Estimates from a network trained on simulations for possibly hypothetical materials.

the FeNi22B9 (100) surface [I-4, tetragonal] was studied in ML-RPBE, where its S adsorption energy (RPBE) equals -1.99 eV. Within ML-BEEF-vdW, on RPBE's structures, the (010) surface of NaHf4N5 [Immm] is found to have an adsorption energy ΔE_ads of OH calculated with the BEEF-vdW functional of -1.70 eV. Within ML-DFT-r2SCAN, the Ta2Ge3Te3Mo (10-11) surface [P-6m2, hexagonal] is found to have a r2SCAN Ead(OH) of -1.18 eV. the Be2GeN2 (010) surface [Cmc21, orthorhombic] was studied in an ML model of the study of adsorption in HSE06+D4 (starting from r2SCAN's structures), where its OH adsorption energy (HSE06+D4) equals -0.49 eV. the Sc5B4Te (010) surface [Immm, orthorhombic] was studied in ML-DFT-r2SCAN, where its r2SCAN Ead(NH3) equals -1.22 eV. Within ML-RPBE, the Li4CoFeS4 (11-20) surface [P3m1, trigonal] is found to have a H adsorption energy (RPBE) of 0.22 eV. Within ML-RPBE, the Ga2SiTe (110) surface [I-42d, tetragonal] is found to have a H adsorption energy (RPBE) of -0.07 eV. Within ML-RPBE, the Ni3Ge4 (001) surface [C2/m, monoclinic] is found to have an O adsorption energy (RPBE) of 0.71 eV.